Estimated by a model fitted to DFT

* cubic VTc (110) on top of rhombohedral As (0001): ML-estimated r2SCAN+rVV10 separation work 2 J m-2
* cubic Ir$_{2}$P (111) on top of tetragonal Na$_{4}$OI$_{2}$ (001): ML-estimated r2SCAN+rVV10 (remark: this method failed a lab check: work of separation) separation work 0.5 J m-2
* orthorhombic Nb$_{3}$B$_{4}$ (001) on top of trigonal Ta$_{2}$N (10$\bar{1}$0): ML-estimated r2SCAN+rVV10 separation work 4.1 J m-2
* cubic BaMoO$_{3}$ (110) on top of cubic Mo$_{3}$Si (110): ML-estimated r2SCAN+rVV10 separation work 2.5 J m-2
* tetragonal ZrS (001) on top of orthorhombic Na$_{2}$PtO$_{2}$ (001): ML-estimated r2SCAN+rVV10 (remark: this method failed a lab check: work of separation) separation work 0.5 J m-2
* P42/mnm CoGa3(100) on P213 CoSi(100): ML-estimated r2SCAN+rVV10 separation work 2.7 J m-2
* hexagonal Zr$_{2}$InN (0001) on top of orthorhombic SrNbO$_{3}$ (010): ML-estimated r2SCAN+rVV10 separation work 2.8 J m-2
* cubic YH$_{2}$ (111) on top of monoclinic NbTe$_{2}$ (20$\bar{1}$): ML-estimated r2SCAN+rVV10 separation work 1.5 J m-2
* cubic Mo (100) on top of hexagonal Ru$_{2}$B$_{3}$ (10$\bar{1}$0): ML-estimated r2SCAN+rVV10 separation work 5.2 J m-2
* AgMg (110)/tungsten carbide-structured TaN (10$\bar{1}$0): ML-estimated r2SCAN+rVV10 (remark: this method has passed no lab check, and failed one on pairs that react) ideal work of separation (W$_{sep}$) 1.7 J m-2
* Pnma IrSi(011) on I4/mcm Co2B(110): ML-estimated r2SCAN+rVV10 separation work 4.3 J m-2
* Rh (111)/Ti-ended Ti$_{2}$AlN (0001): ML-estimated r2SCAN+rVV10 (remark: this method has passed no lab check, and failed one on pairs that react) ideal work of separation (W$_{sep}$) 6.3 J m-2
* cubic VH$_{2}$ (111) on top of cubic Cu$_{3}$Au (111): ML-estimated r2SCAN+rVV10 separation work 2.3 J m-2
* orthorhombic HfSi (001) on top of cubic ScPt$_{3}$ (110): ML-estimated r2SCAN+rVV10 separation work 4.2 J m-2
* Zn (0001)/ThO$_{2}$ (110): ML-estimated r2SCAN+rVV10 (remark: this method failed a lab check: a work of adhesion's change between two substrates) ideal work of separation (W$_{sep}$) 0.8 J m-2
* cubic Co$_{2}$FeAl (110) on top of TiSi$_{2}$ (001) (Fddd): ML-estimated r2SCAN+rVV10 separation work 3.9 J m-2
* cubic VRh$_{3}$ (110) on top of cubic Lu$_{2}$O$_{3}$ (110): ML-estimated r2SCAN+rVV10 (remark: this method failed a lab check: work of separation) separation work 2.6 J m-2
* La(111) on Al2O3(0001) (corundum structure): ML-estimated r2SCAN+rVV10 (remark: this method failed a lab check: a work of adhesion's change between two substrates) ideal work of separation (W$_{sep}$) 1.9 J m-2
* hexagonal Hf$_{2}$S (0001) on top of tetragonal Nb$_{3}$B$_{2}$ (110): ML-estimated r2SCAN+rVV10 separation work 5.2 J m-2
* cubic Pd (100) on top of monoclinic LaVO$_{4}$ (010): ML-estimated r2SCAN+rVV10 (remark: this method failed a lab check: work of separation) separation work 0.9 J m-2
* Pm-3m KMgF3(110) on Fm-3m Rb2S(110): ML-estimated r2SCAN+rVV10 separation work 0.6 J m-2
* cubic TbMg (111) on top of cubic ZrW$_{2}$ (111): ML-estimated r2SCAN+rVV10 separation work 3.9 J m-2
* hexagonal MgTe (10$\bar{1}$0) on top of cubic PbSe (111): ML-estimated r2SCAN+rVV10 separation work 0.7 J m-2
* cubic Mo (111) on top of cubic GaAs (110): ML-estimated r2SCAN+rVV10 (remark: this method failed a lab check: work of separation) separation work 2.9 J m-2